Rough figures, taken from calculations and perturbed at random

A N substitutional on C adjacent to a N substitutional on C in 4H-SiC was studied in approximate HSE06, where its binding energy (positive if bound) for (N_C–N_C)•• from N_C• + N_C• equals -0.49 eV.
Within approximate HSE06, a C substitutional on O adjacent to a Zr substitutional on Hf in monoclinic HfO₂ is found to have a binding energy (positive if bound) for neutral pair from neutral constituents of 0 eV.
Within approximate HSE06, a Sc substitutional on Hf adjacent to a W substitutional on Hf in ordered Hf₀.₅Zr₀.₅O₂ (space group No. 7) (an ordered alloy) is found to have a binding energy (positive if bound) for neutral pair from neutral constituents of 2.77 eV.
Within approximate HSE06, a substitutional As dopant adjacent to a C interstitial in c-Si is found to have a binding energy (positive if bound) for (As_Si–Cᵢ)• from As_Si• + Cᵢ× of 0.25 eV.
C on O's site next to S on O's site in β-Ga2O3 (space group C2/m) was studied in approximate HSE06, where its binding energy (positive if bound) for n-type limit, EF = Ec equals 0.28 eV.
C on O's site next to Si on In's site in bixbyite In2O3 (space group Ia-3) was studied in approximate HSE06 (remark: C_O–Si_In(+3) has rearranged away from the named sites), where its binding energy (positive if bound) for neutral pair from neutral constituents equals 0.9 eV.